Estimated by a model fitted to DFT

Calculations on K₂HgO₂ (001) [I4/mmm] covered by ScB₂ (112̄0) [P6/mmm] with ML-estimated r2SCAN+rVV10 (remark: this method failed a lab check: work of separation) yield a work of interfacial separation of 2.16 J m-2. Calculations on V₆Si₅ (110) [Ibam] covered by Ta₂B (101) [I4/mcm] with ML-estimated r2SCAN+rVV10 yield a work of interfacial separation of 4.78 J m-2. With ML-estimated r2SCAN+rVV10, we obtain for Ir (111) [Fm3̄m] covered by LuPd (100) [Pm3̄m] a work of interfacial separation of 5.03 J m-2. With ML-estimated r2SCAN+rVV10, we obtain for the Ir (111)/HfSiO₄ (100) interface (remark: this method failed a lab check: a work of adhesion's change between two substrates) a work of separation (WoS) of 1.37 J m-2. With ML-estimated r2SCAN+rVV10, we obtain for Ag₂ZnSnS₄ (001) [I4̄2m] covered by TiSe (101̄0) [P6₃/mmc] (remark: this method failed a lab check: work of separation) a work of interfacial separation of 0.39 J m-2. Calculations on Pnma AlO2H(100) on Cm InGa3N4(010) [wurtzite (11-20)] with ML-estimated r2SCAN+rVV10 yield a work of interfacial separation of 1.11 J m-2. With ML-estimated r2SCAN+rVV10, we obtain for K₂HgO₂ (001) [I4/mmm] covered by CuI (100) [F4̄3m] a work of interfacial separation of 0.26 J m-2. Calculations on Co₂FeGa (100) [Fm3̄m] covered by TiSi₂ (001) [Fddd] with ML-estimated r2SCAN+rVV10 yield a work of interfacial separation of 4.14 J m-2. Calculations on I41/amd Mo2N(001) on Cmcm VB(111) with ML-estimated r2SCAN+rVV10 yield a work of interfacial separation of 4.2 J m-2. With ML-estimated r2SCAN+rVV10, we obtain for Ca₂Sn (001) [Pnma] covered by Ir₂P (111) [Fm3̄m] (remark: this method failed a lab check: work of separation) a work of interfacial separation of 2.45 J m-2. With ML-estimated r2SCAN+rVV10, we obtain for KDyS₂ (0001) [R3̄m] covered by Ba₃SnO (111) [Pm3̄m] (remark: this method failed a lab check: work of separation) a work of interfacial separation of 0.79 J m-2. With ML-estimated r2SCAN+rVV10, we obtain for GdSb (100) [Fm3̄m] covered by ZrNi₃ (101̄0) [P6₃/mmc] a work of interfacial separation of 2.51 J m-2.